Surrogate-model predictions

crystal, system, method, pairing energy (positive = bound) for (Y_Hf–Na_i)[0] from Y_Hf[−1] + Na_i[+1] [eV]
monoclinic HfO2, Na-Y pair (Na_i–Y_Hf), ML-HSE06 hybrid DFT, 0.32